Rough figures, taken from calculations and perturbed at random

cubic GaAs, C on As's site next to a vacancy of As by approximate HSE06 → location of ε(+2/0) above the valence band edge -0.42 eV
hexagonal BN, nearest-neighbor pair of magnesium replacing a boron atom and carbon substituting for nitrogen by approximate HSE06 → +1/0 level, VBM-referenced 0.98 eV
zircon, ZrSiO4, missing silicon atom by approximate HSE06 (remark: v_Si(0) can rearrange into a lower defect; the host may rearrange around v_Si(0); the host may rearrange around v_Si(-1); v_Si can rearrange into a lower defect) → 0/-1 charge-state transition energy above the VBM 2.06 eV
monoclinic HfO2, C on the O site next to La in place of one Hf atom by approximate HSE06 → (+3/+2) level measured from the valence band maximum 2.92 eV
diamond-cubic Ge, interstitial Li and C substituting for Ge on neighbouring sites by approximate HSE06 (remark: the host may rearrange around C_Ge–Li_i(-1); at or just beyond a band edge in HSE06) → +1/-1 level, VBM-referenced 0.5 eV
Hf0.5Zr0.5O2 in hafnia's polar orthorhombic form, with Hf and Zr in alternate (001) planes, complex of O at an interstitial site and W substituting for Hf at nearest-neighbour separation by approximate HSE06 (remark: W_Hf–O_i(-5) may not be converged; some electrons of W_Hf–O_i(-5) may be the host's own) → -2/-5 ionization level above the VBM 5.25 eV
zircon-type HfSiO4, La substituting for Hf with substitutional La on the Hf site as its nearest neighbour by approximate HSE06 → location of ε(+1/0) above the valence band edge -0.29 eV
InGaZnO4 [P2/m], Si_Ga-V_O pair, an ordered alloy by approximate HSE06 → ε(+3/+1) above the valence band maximum 2.44 eV
cubic Y2O3, single N atom replacing O adjacent to Hf substituting for Y by approximate HSE06 → +3/+1 charge-state transition energy above the VBM 1.82 eV
sapphire (Al2O3), first-neighbour pair formed by a vacant O site and F occupying one O site by approximate HSE06 → 0/-1 level relative to the VBM 7.26 eV
zinc-blende InP, Sn replacing an In atom beside substitutional Se on the P sublattice by approximate HSE06 → +2/+1 charge-state transition energy above the VBM 1.04 eV